Estimates, from a fitted model

For each compound: ML-estimated elastic constant C44 [gigapascals]; ML-estimated formation enthalpy [eV per atom]
Te₀.₄S₀.₆O₃.₁ = 23 -1.20
Tm₂Ni₆Al₄Si₇O₂₉ = 100 -2.84
Zn0.703Co0.037Fe0.18Mg0.08Al2O4 = 140 -3.05
cubic Fe₀.₁₆Cu₀.₈₄O (space group Fm-3m, no. 225) = 37 -0.93
Ta₀.₁₂W₀.₈₈ = 140 -0.07
V₀.₈₈Te₀.₁₂O₂ = 49 -2.32
Cs₃Mg₂SbO₆ = 23 -2.22
Mn₀.₇Fe₀.₃ = 120 -0.05
hexagonal NbP₂ (niobium diphosphide) (space group P6/mmm, no. 191) = 120 -0.76
Ru₀.₈₈Au₀.₁₂ = 150 0.09
MoPdV = 80 -0.13
Mn₀.₀₇₄Zn₀.₆₆₆Fe₀.₁₈Mg₀.₀₈Al₁.₉₉O₄ = 140 -3.06
La₀.₀₅Lu₀.₉₅ = 29 -0.11
Cs₃CaI₅ = 4.5 -1.84
Hf₆Ge₉Te₄Se₁₅ = 17 -0.81
Cs₂SeBr₆ (cesium hexabromoselenate(IV)) = 9 -1.08